Machine-learning estimates, not calculations

At the estimated r2SCAN+rVV10 level, Pd(111) on a LaOCl(001) substrate (remark: this method failed a lab check: a work of adhesion's change between two substrates) shows a work of separation of 0.72 J/m².
At the estimated r2SCAN+rVV10 level, a ScB2(0001) [P6/mmm]/SrP(10-10) [P-62m] junction (remark: this method failed a lab check: work of separation) shows a work of separation of 2.48 J/m².
According to estimated r2SCAN+rVV10, an YAg(100) [Pm-3m]/CaCrO4(101) [I41/amd] junction (remark: this method failed a lab check: work of separation) has a work of separation of 3.73 J/m².
According to estimated r2SCAN+rVV10, a Ru(10-10) [P63/mmc]/GaN(10-10) [P63mc] junction (remark: this method failed a lab check: work of separation) has a work of separation of 2.76 J/m².
At the estimated r2SCAN+rVV10 level, a CuAlTe2(110) [I-42d]/Cu2CdGeTe4(110) [I-42m] junction shows a work of separation of 0.8 J/m².
At the estimated r2SCAN+rVV10 level, a MoN(11-20) [P63mc]/SiS2(100) [Ibam] junction (remark: this method failed a lab check: work of separation) shows a work of separation of 0.93 J/m².
According to estimated r2SCAN+rVV10, Pm-3m YbHg(111) on Fm-3m Li2O(111) (remark: this method failed a lab check: work of separation) has a work of separation of 0.59 J/m².
According to estimated r2SCAN+rVV10, NiAl(110) on a diamond-structured C(111) substrate (remark: this method failed its lab check) has a work of separation of 1.17 J/m².
According to estimated r2SCAN+rVV10, a V2AlC(10-10) [P63/mmc]/Na2Te(110) [Fm-3m] junction (remark: this method failed a lab check: work of separation) has a work of separation of 0.62 J/m².
According to estimated r2SCAN+rVV10, Cu(001) on a Ti-terminated CaTiO3(010) substrate (remark: this method failed a lab check: a work of adhesion's change between two substrates) has a work of separation of 1.18 J/m².
According to estimated r2SCAN+rVV10, a Ta2Se(001) [P4/nmm]/Co2MnSi(111) [Fm-3m] junction has a work of separation of 1.68 J/m².
According to estimated r2SCAN+rVV10, a TiSe2(0001) [P-3m1]/Ag(111) [Fm-3m] junction has a work of separation of 1.05 J/m².